Estimated by a model fitted to DFT

Crystal & Functional & Remark & Ideal work of separation [J m-2] \\
\hline
P$\bar{3}$m1 Ag$_2$F(01$\bar{1}$1) deposited on R$\bar{3}$m CuFeO$_2$(01$\bar{1}$2) & ML-r²SCAN+rVV10 & this method failed a lab check: work of separation & 1.63 \\
Fm$\bar{3}$m TiC(100) deposited on P6$_3$/mmc Ti$_3$SiC$_2$(10$\bar{1}$2) & ML-r²SCAN+rVV10 & - & 3.29 \\
P63/mmc Os(10-11) on I4/mcm CuAl2(211) & ML-r²SCAN+rVV10 & - & 4.93 \\
P$\bar{6}$2m TaN(10$\bar{1}$0) deposited on P6$_3$/mmc Ru$_2$B$_3$(10$\bar{1}$1) & ML-r²SCAN+rVV10 & - & 4.22 \\